Surrogate-model predictions

Within ML-HSE06, a nearest-neighbor pair of a Mo atom occupying an Al site and a La atom occupying an Al site in α-Al2O3 is found to have a binding energy, neutral complex from neutral partners of 0.28 eV.
Migration of the vanadium interstitial in wurtzite AlN (charge state 0) was studied in ML-predicted HSE, where its migration barrier equals 1.9 eV.
Within ML-predicted r2SCAN, Se atom at an interstitial site in the -2 charge state in ZrO2 (tetragonal) is found to have an energy barrier for diffusion (excluding formation) of 1.32 eV.
Within surrogate r2SCAN, interstitial chromium diffusion in Y3Al5O12 [Ia-3d] (garnet, charge 0) is found to have a diffusion barrier of 0.73 eV.
Within ML-HSE06, the Mg_La-Re_La pair in hexagonal La2O3 [P-3m1] (remark: shallow levels aren't counted) is found to have a transition level above valence band (+1/0) of 3.34 eV.
Within ML-HSE06, the La_Hf-V_Hf complex in HfZrO4 [Pc] (an ordered alloy) is found to have a binding energy associated with La_Hf(0) + v_Hf(0) → La_Hf–v_Hf(0) of 1.22 eV.
Within ML-HSE06, a nearest-neighbor pair of a beryllium atom at an interstitial site and an Al_Mo substitution in 2H-MoS2 [P63/mmc] is found to have a E_B (neutral) of 3.71 eV.
Within ML-HSE06, a nearest-neighbor pair of tantalum on the hafnium site and iodine on the oxygen site in monoclinic HfO2 (remark: shallow levels aren't counted) is found to have a +8/+6 charge-state transition energy above the VBM of 0.15 eV.